Predictions of a model fitted to DFT for real and hypothetical materials

| Formula | Symmetry | Functional | Valence-band spin splitting [meV] |
|---|---|---|---|
| Th₂H₂OS₂ | R3̄m | ML-r²SCAN + SOC | 0.0 |
| KTbTe₂ | R3̄m | ML-r²SCAN + SOC | 0.0 |
| Cs₄Rb₂Na₃As₃Se₁₂ | P1̄ | ML-r²SCAN + SOC | 0.0 |
| LiRh(SO₄)₂ | C2/m | ML-r²SCAN + SOC | 0.0 |
| LaC₃P₂ | P1 | ML-r²SCAN + SOC | 4.1 |
| Sr₂WO₅ | C2 | ML-r²SCAN + SOC | 0.6 |
| C₄H₁₀Cu₂I₂N₂ | C2/c | ML-r²SCAN + SOC | 0.0 |
| In₂SiSe₃F₁₀ | P2/m | ML-r²SCAN + SOC | 0.0 |